Surrogate-model predictions

Q: What does ML-estimated r2SCAN+rVV10 give for the PdTe$_{2}$(0001) (P$\bar{3}$m1)/La$_{2}$BiO$_{2}$(101) (I4/mmm) interface?
A: The work of separation (WoS) is 1.2 J/m².

Q: What does ML-estimated r2SCAN+rVV10 give for Ti(0001) on B2O3(01−11) (trigonal boria structure) (remark: this method failed a lab check: a work of adhesion's change between two substrates)?
A: The interfacial cleavage energy is 1.38 J/m².

Q: What does ML-estimated r2SCAN+rVV10 give for the Rb$_{2}$Te(111) (Fm$\bar{3}$m)/Rb$_{2}$S(111) (Fm$\bar{3}$m) interface?
A: The work of separation (WoS) is 0.23 J/m².

Q: What does ML-estimated r2SCAN+rVV10 give for P-4m2 AlInAs2(112) [zincblende (110)] on Fddd Sc2Te3(001)?
A: The work of separation (WoS) is 1 J/m².

Q: What does ML-estimated r2SCAN+rVV10 give for R3m NiS(02-21) on P-4m2 Si3Ge(112) [diamond structure (110)] (remark: this method failed a lab check: work of separation)?
A: The work of separation (WoS) is 1.95 J/m².

Q: What does ML-estimated r2SCAN+rVV10 give for P21/c XeF4(10-2) on C2/m Ga2O3(100)?
A: The work of separation (WoS) is 0.23 J/m².

Q: What does ML-estimated r2SCAN+rVV10 give for the Cd(10$\bar{1}$1) (P6$_{3}$/mmc)/HfW$_{2}$(100) (Fd$\bar{3}$m) interface?
A: The work of separation (WoS) is 3.14 J/m².

Q: What does ML-estimated r2SCAN+rVV10 give for the Zr$_{3}$O(10$\bar{1}$1) (R$\bar{3}$c)/Li(110) (Im$\bar{3}$m) interface?
A: The work of separation (WoS) is 1.79 J/m².

Q: What does ML-estimated r2SCAN+rVV10 give for the SnO(001) (P4/nmm)/Sr$_{3}$Sn$_{2}$O$_{7}$(100) (Cmcm) interface?
A: The work of separation (WoS) is 0.36 J/m².

Task: estimate the ML-estimated r2SCAN+rVV10 result for the Zr$_{3}$O(0001) (R$\bar{3}$c)/TmIn$_{3}$(111) (Pm$\bar{3}$m) interface.
Answer: work of separation (WoS) 3.02 J/m²

Q: What does ML-estimated r2SCAN+rVV10 give for the InVO$_{4}$(011) (Cmcm)/SrBiO$_{3}$(011) (P2$_{1}$/c) interface?
A: The work of separation (WoS) is 1.07 J/m².

Task: estimate the ML-estimated r2SCAN+rVV10 result for the Pd$_{2}$Ge(10$\bar{1}$0) (P$\bar{6}$2m)/In(110) (I4/mmm) interface.
Answer: work of separation (WoS) 2.36 J/m²